Estimates, from a fitted model

Each compound, then its ML-estimated Debye temperature [K]
KYTe2 is 200
zirconium aluminum tin carbide (Zr2Al0.32Sn0.68C) is 448
NaGe5Rh6 is 353
MnBi0.4Sb0.6 is 191
Sr0.82Ba0.18Sn3 intermetallic is 188
Nd4RhAg is 164
MgSb is 248
cobalt copper iodide (Co0.5Cu0.5I) is 153